| Compound | Theory | Remark | Conduction-band edge of Al₀.₅Ba₀.₅O₁.₀₇N₀.₁₂ above that of Ge [eV] |
|---|---|---|---|
| a-Al₀.₅Ba₀.₅O₁.₀₇N₀.₁₂ in contact with Ge | ML-r²SCAN with hybrid band edges | a learned potential made the glass; this method failed a lab check | 2.23 |